Within ML-r²SCAN, a crystalline RuZn/a-Al2O3 stack (remark: a learned potential made the glass) is found to have a work of adhesion Wad for rigid separation of 1.2 J m-2. Within ML-r²SCAN, Pt3Ru on amorphous HfO2 with 4.5 O/nm² between them (remark: a learned potential made the glass) is found to have a work of adhesion Wad for rigid separation of 2.2 J m-2. Within ML-r²SCAN, largely disordered AlHf on amorphous ZrO2 with 7 O/nm² between them (remark: a learned potential made the glass) is found to have a work of adhesion Wad for rigid separation of 3.4 J m-2. Within ML-r²SCAN, a RuPb/a-ZrO2 stack (remark: a learned potential made the glass) is found to have a work of adhesion Wad for rigid separation of 0.2 J m-2. a crystalline NbTaN2/a-Al2O3 stack was studied in ML-r²SCAN (remark: a learned potential made the glass), where its work of adhesion Wad for rigid separation equals 1.0 J m-2. a Mo3V/a-Al2O3 stack was studied in ML-r²SCAN (remark: a learned potential made the glass), where its work of adhesion Wad for rigid separation equals 2.4 J m-2. Within ML-r²SCAN, a CuTi/a-ZrO2 stack, interfacial oxygen 4.5 nm⁻² (remark: a learned potential made the glass) is found to have a work of adhesion Wad for rigid separation of 4.0 J m-2. Within ML-r²SCAN, an AlBa/a-Al2O3 stack (remark: a learned potential made the glass) is found to have a work of adhesion Wad for rigid separation of 1.7 J m-2.